Predictions of a model fitted to DFT for possibly hypothetical materials:

When the (010) surface of BaS2O5 (P21/c) is calculated with ML-r²SCAN, the filled surface states above valence top is 0.23 eV.

When the (101) surface of RbTlBr4 (No. 52) is calculated with ML-r2SCAN+rVV10, the filled surface states above valence top is 0.34 eV.

We ran ML-r²SCAN on the (011) surface of AsVO5 (No. 62) and found that its filled surface states above valence top is 1.0 eV.

We ran ML-r2SCAN+U on the (001) surface of Al2S3 (Pbcn) and found that its filled surface states above valence top is 0.28 eV.

We ran ML-r2SCAN+rVV10 on the (10-11) surface of RbPrSe2 (No. 166) and found that its filled surface states above valence top is 0.17 eV.

We ran ML-r2SCAN+U on the (110) surface of CoSb2O4 (No. 135) and found that its filled surface states above valence top is 0.41 eV.

When the (100) surface of Zn2GeO4 (No. 61) is calculated with ML-r²SCAN, the filled surface states above valence top is 0.33 eV.

We ran ML-r²SCAN on the (11-20) surface of Bi4Ti3S12 (R3c) and found that its filled surface states above valence top is 0.19 eV.

When the (120) surface of ordered ZnSn0.5Ge0.5O2 (No. 31) is calculated with ML-r²SCAN, the filled surface states above valence top is 0.17 eV.

When the (231) surface of Ba2GaSbO6 (No. 87) is calculated with ML-r²SCAN, the filled surface states above valence top is 0.6 eV.

We ran ML-r2SCAN+U on the (12-1) surface of Ca2MnTaO6 (No. 11) and found that its filled surface states above valence top is 0.27 eV.

We ran ML-r²SCAN on the (0001) surface of Be3N2 (No. 167) and found that its filled surface states above valence top is 0.23 eV.

We ran ML-r²SCAN on the (10-11) surface of Cd6YRh(BO3)6 (R-3) and found that its filled surface states above valence top is 0.39 eV.

When the (101) surface of RbBaPO4 (Pnma) is calculated with ML-r2SCAN+rVV10, the filled surface states above valence top is 0.7 eV.

We ran ML-r²SCAN on the (100) surface of BaY2O4 (Fd-3m) and found that its filled surface states above valence top is 0.44 eV.

When the (10-1) surface of Ba4Mn3GeAu8S16 (No. 5) is calculated with ML-r²SCAN, the filled surface states above valence top is 0.17 eV.